Estimated by a model fitted to DFT

With ML-r2SCAN+rVV10, we obtain for Ta3S2(010) [Aem2] deposited on Y3Ge5(011) [Fdd2] a separation work of 0.8 J/m².

With ML-r2SCAN+rVV10, we obtain for WN(10-10) [P-6m2] deposited on HoMg(110) [Pm-3m] a separation work of 3.1 J/m².

With ML-r2SCAN+rVV10, we obtain for TiN(100) [Fm-3m] deposited on OsP2(001) [Pnnm] (remark: this method failed a lab check: work of separation) a separation work of 1.9 J/m².

Calculations on Pm-3m Ni3Si(100) on P6/mmm LaZn5(11-21) with ML-r2SCAN+rVV10 yield a separation work of 3.7 J/m².

Calculations on P4/mmm TiAl(101) on I-42d AgGaTe2(101) with ML-r2SCAN+rVV10 (remark: this method failed a lab check: work of separation) yield a separation work of 1.6 J/m².

Calculations on Cu3Sn(021) [Pmmn] deposited on As2S3(010) [P2_1/c] with ML-r2SCAN+rVV10 (remark: this method failed a lab check: work of separation) yield a separation work of 0.7 J/m².

With ML-r2SCAN+rVV10, we obtain for Pd7Se2(001) [P2_1/c] deposited on CeO2(110) [Fm-3m] (remark: this method failed a lab check: work of separation) a separation work of 1.3 J/m².

Calculations on CaS(100) [Fm-3m] deposited on MgAl2C2(0001) [P-3m1] with ML-r2SCAN+rVV10 yield a separation work of 0.7 J/m².

With ML-r2SCAN+rVV10, we obtain for RbSmO2(10-14) [R-3m] deposited on CaIn2P2(0001) [P6_3/mmc] a separation work of 0.9 J/m².

With ML-r2SCAN+rVV10, we obtain for Cu3Sn(001) [Pmmn] deposited on CuCl(100) [F-43m] (remark: this method failed a lab check: work of separation) a separation work of 1 J/m².

With ML-r2SCAN+rVV10, we obtain for NaScO2(10-14) [R-3m] deposited on HgI2(001) [P4_2/nmc] a separation work of 0.3 J/m².

With ML-r2SCAN+rVV10, we obtain for Co2MnSi(110) [Fm-3m] deposited on SmSF(001) [P4/nmm] (remark: this method failed a lab check: work of separation) a separation work of 1.4 J/m².

Calculations on PrMg2(110) [Fd-3m] deposited on CuAl(11-2) [C2/m] with ML-r2SCAN+rVV10 yield a separation work of 2.8 J/m².

Calculations on Nb(110) [Im-3m] deposited on ThNi2(10-10) [P6/mmm] with ML-r2SCAN+rVV10 yield a separation work of 4.6 J/m².

Calculations on HfIr3(111) [Pm-3m] deposited on CuAl2(110) [I4/mcm] with ML-r2SCAN+rVV10 yield a separation work of 4.8 J/m².

With ML-r2SCAN+rVV10, we obtain for VN(100) [Fm-3m] deposited on SnO2(100) [P4_2/mnm] (remark: this method failed a lab check: work of separation) a separation work of 1.5 J/m².

Calculations on Si3Ge(112) [P-4m2] [diamond structure (110)] deposited on KBr(110) [Fm-3m] with ML-r2SCAN+rVV10 yield a separation work of 0.4 J/m².

With ML-r2SCAN+rVV10, we obtain for ScPt(110) [Pm-3m] deposited on CdP2(100) [Pna2_1] (remark: this method failed a lab check: work of separation) a separation work of 1.4 J/m².

With ML-r2SCAN+rVV10, we obtain for LaOS(110) [Cmce] deposited on InSe(0001) [P6_3/mmc] a separation work of 0.4 J/m².

Calculations on Fm-3m LaBi(100) on Pm-3m TbZn(110) with ML-r2SCAN+rVV10 yield a separation work of 1.5 J/m².

With ML-r2SCAN+rVV10, we obtain for P63/mmc Os(10-10) on Pnma FeB(210) a separation work of 4.8 J/m².

With ML-r2SCAN+rVV10, we obtain for Lu(0001) [P6_3/mmc] deposited on KDyS2(0001) [R-3m] (remark: this method failed a lab check: work of separation) a separation work of 0.3 J/m².

With ML-r2SCAN+rVV10, we obtain for Cmcm SrSn(111) on Pnma CaSnO3(100) (remark: this method failed a lab check: work of separation) a separation work of 1.6 J/m².

Calculations on VRh3(100) [Pm-3m] deposited on Ba2BiSbO6(01-12) [R-3] with ML-r2SCAN+rVV10 (remark: this method failed a lab check: work of separation) yield a separation work of 1.2 J/m².

Calculations on CuInSe2(110) [I-42d] deposited on CaS(100) [Fm-3m] with ML-r2SCAN+rVV10 yield a separation work of 0.6 J/m².

Calculations on HfSi2(010) [Cmcm] deposited on BaAg5(10-10) [P6/mmm] with ML-r2SCAN+rVV10 yield a separation work of 2.4 J/m².

With ML-r2SCAN+rVV10, we obtain for Pnma TlAgTe(001) on P63/mmc BN(0001) a separation work of 0.2 J/m².

Calculations on Pm-3n Nb3Sn(110) on P63/mmc BaAgP(10-10) with ML-r2SCAN+rVV10 (remark: this method failed a lab check: work of separation) yield a separation work of 2.2 J/m².

Calculations on C(0001) [P6_3/mmc] deposited on RbLuO2(0001) [R-3m] with ML-r2SCAN+rVV10 (remark: this method failed a lab check: work of separation) yield a separation work of 0.3 J/m².

Calculations on SiTe2(10-10) [P-3m1] deposited on Mo5Si3(110) [I4/mcm] with ML-r2SCAN+rVV10 yield a separation work of 3 J/m².

With ML-r2SCAN+rVV10, we obtain for CaCN2(01-12) [R-3m] deposited on CaZn2As2(0001) [P-3m1] a separation work of 0.7 J/m².

With ML-r2SCAN+rVV10, we obtain for Cr5B3(112) [I4/mcm] deposited on PdHg(110) [P4/mmm] a separation work of 3 J/m².